At the ML-r2SCAN+rVV10 with HSE06 band edges level, La on Se's site in SrLa2Se4 (F-43m) (remark: further charges may be stable) shows a transition level above valence band (+1/0) of 2.40 eV. According to ML-DFT-HSE06, CaLa2HfO6 (P21/c) has an electronic permittivity of 4.01. At the ML-DFT-r2SCAN level, the (102) surface plane of AgOScSe (#129) shows an ionization potential of 4.64 eV. At the ML-r2SCAN+rVV10 level, the (0001) surface plane of Ba2Cu2Ga2La (#166) shows a work function of 2.68 eV. At the ML-DFT-r2SCAN level, SrCuGe3 (I4mm) shows a resistivity at 300 K of 17.5 μΩ cm. At the ML-r2SCAN+rVV10 level, bilayer Al2Ge4O11 (remark: this method failed a lab check) shows a work of separation of 0.335 J/m². At the ML-r2SCAN+rVV10 level, bilayer GeBi2Te4 (remark: this method failed a lab check) shows a work of separation of 0.314 J/m². At the ML-DFT-PBEsol level, Hf2NNa (#63) shows a shear modulus of 40.3 GPa. According to ML-r2SCAN+rVV10, Cl6InRb2Tl3 (#12) has an estimated band gap of 2.65 eV. At the ML model of a learned potential level, non-crystalline Ge0.26As0.11S0.63 shows a density of 2.65 g/cm³. At the ML-DFT-r2SCAN level, FOU (#14) shows an estimated band gap of 0.46 eV. At the ML model of a learned potential level, non-crystalline magnesium silicon oxynitride (Si/(Mg+Si) = 0.37, N/(N+O) = 0.37) shows a density of 2.85 g/cm³. According to ML-DFT-r2SCAN, ScCo2Zn (Fm-3m) has a plasma frequency of 3.28 eV. At the ML-DFT-r2SCAN level, the (001) surface plane of Al8Cu7P2S13Tl (#1) shows a surface energy of 0.52 J/m². According to ML-DFT-HSE06, non-crystalline Ge0.09Si0.06Sb0.36Se0.49 (remark: a learned potential made the glass) has an estimated gap without tail states of 1.72 eV. At the ML-r2SCAN+U level, CuNa2O4Ti (#2) (remark: without LO-TO splitting) shows a top optical phonon of 658 cm⁻¹.